Estimates for ideal, clean interfaces

- R-3m B13C2(01-12) on Cmc21 Bi2GeO5(110): ML-estimated r²SCAN+rVV10 (remark: this method failed a lab check: work of separation) work of separation W_sep 1.9 J/m2
- YPt2(100)/Rh2O3(100) stack: ML-estimated r²SCAN+rVV10 (remark: this method failed a lab check: work of separation) work of separation W_sep 3.2 J/m2
- NdCd(110)/YbHg(110) stack: ML-estimated r²SCAN+rVV10 work of separation W_sep 2 J/m2
- CoSn(0001)/RuAl2(001) stack: ML-estimated r²SCAN+rVV10 (remark: this method failed a lab check: work of separation) work of separation W_sep 4.1 J/m2
- Ir3Ge7(100)/Cu2CdSnTe4(001) stack: ML-estimated r²SCAN+rVV10 (remark: this method failed a lab check: work of separation) work of separation W_sep 1.1 J/m2
- P4/nmm BiOCl(001) on P21/c Ca3WO6(10-1): ML-estimated r²SCAN+rVV10 work of separation W_sep 0.7 J/m2
- Be(0001)/TiC(001) interface: ML-estimated r²SCAN+rVV10 (remark: this method has passed no lab check, and failed one on pairs that react) work of separation W_sep 2.5 J/m2
- Ti3Al(0001)/Nb4N5(001) stack: ML-estimated r²SCAN+rVV10 work of separation W_sep 3.6 J/m2
- Im-3m Ir3Ge7(110) on Fd-3m HfW2(110): ML-estimated r²SCAN+rVV10 work of separation W_sep 4.2 J/m2
- WTe2(001)/Y4C5(100) stack: ML-estimated r²SCAN+rVV10 work of separation W_sep 1 J/m2
- Re(0001)/YF3(001) interface: ML-estimated r²SCAN+rVV10 (remark: this method failed a lab check: a work of adhesion's change between two substrates) work of separation W_sep 0.7 J/m2
- Sr3V2O8(01-12)/YNiSb(110) stack: ML-estimated r²SCAN+rVV10 work of separation W_sep 1 J/m2
- P42/mnm CoF2(110) on F-43m TmNiSb(100): ML-estimated r²SCAN+rVV10 work of separation W_sep 1.4 J/m2
- Zr3AlN(001)/CeO2(111) stack: ML-estimated r²SCAN+rVV10 (remark: this method failed a lab check: work of separation) work of separation W_sep 2.8 J/m2
- TiNiSn(110)/monoclinic Ga2O3(100) stack: ML-estimated r²SCAN+rVV10 work of separation W_sep 1.3 J/m2
- YB12(110)/Ca(110) stack: ML-estimated r²SCAN+rVV10 work of separation W_sep 2.8 J/m2